These calculated values have been blurred a little, so none is exact.

For B on Si's site next to Cl on C's site in 4H-SiC (P63mc), the double donor level (+2/+1) above Ev expected from approximate HSE06 hybrid DFT is 2.82 eV.
Entry for interfacial N-site As in the Al0.25Ga0.75N/GaN(0001) heterostructure (2.85×10¹⁴ cm⁻²): approximate r2SCAN meta-GGA energy on the N site in the fourth atomic layer of GaN relative to the main interface site = 0.0 eV.
For the Zn-for-Al or Zn-for-Ga substitution at the heterointerface of AlN on (0001)-oriented GaN (2.85×10¹⁴ cm⁻²), the interfacial segregation energy relative to bulk AlN expected from approximate r2SCAN meta-GGA is -0.27 eV.
The value we adopt for the approximate r2SCAN+rVV10 with HSE06 band edges conduction band offset Ec(CdTe) − Ec(ZnAl2O4) of F-43m CdTe(110) on Fd-3m ZnAl2O4(110) is about -1.6 eV.
For the N–Te complex (N_{i}–Te_{Si}) in diamond cubic Si, approximate HSE06 hybrid DFT gives the complex binding energy for neutral defects (energy cost of separating the pair) as about 1.93 eV.
In this work, the complex binding energy for (Zr_{In}-V_{In})^{+1} from Zr_{In}^{+1} + V_{In}^{0} (energy cost of separating the pair) for the vacancy–Zr complex (V_{In}–Zr_{In}) in bixbyite In2O3 (remark: the host may rearrange around Zr_In–v_In(+1)) at the approximate HSE06 hybrid DFT level is 0.60 eV.
The entry for migration of the Ar interstitial in rock salt MgO (neutral charge state) records the approximate HSE06 hybrid DFT three-dimensional migration energy as about 0.6 eV.
Based on approximate r2SCAN meta-GGA, the (0 0 1) in-plane migration barrier for Si migration by the interstitial mechanism in Al2O3 (R-3c, corundum, charge 0) is estimated at 1.93 eV.
When B in place of Al or In at the interface of In0.5Al0.5As on InP(001) (1.43×10¹⁴ per cm²) is treated with approximate r2SCAN meta-GGA, the interfacial segregation energy relative to bulk InP is about -0.2 eV.
Modelling Sb3Fe on SiO2 (remark: a learned potential made the glass) with approximate r2SCAN meta-GGA, one finds that the work of separation with slabs frozen at the interface geometry is 0.23 J m-2.
Property: double acceptor level (−1/−2) above Ev; system: B vacancy in BN (F-43m); approximate HSE06 hybrid DFT value: 3.19 eV.
Turning to the W–Mg complex (W_{In}–Mg_{Zn}) in InGaZnO4 (P2/m, ordered alloy) (remark: Mg_Zn–W_In(+3) may not be converged), the approximate PBE0 triple donor level (+3/+2) above Ev amounts to 2.5 eV.
The complex binding energy for (N_{O}-S_{O})^{0} from N_{O}^{0} + S_{O}^{0} (energy cost of separating the pair) obtained with approximate HSE06 hybrid DFT for the S–N complex (S_{O}–N_{O}) in alpha-quartz SiO2 is about 0.51 eV.
If you need the ΔE vs. main interface site (Ge site, atomic layer 1 of Ge) for substitutional Pb on the Ge site at the GaAs/Ge(001) interface (1.55×10¹⁴ cm⁻²), approximate r2SCAN meta-GGA gives about -0.01 eV.
Entry for N on O's site next to a vacancy of O in InGaZnO4 (P2/m, an ordered alloy): approximate HSE06 hybrid DFT metastable donor level (+1/0) below Ec = about 0.0 eV.
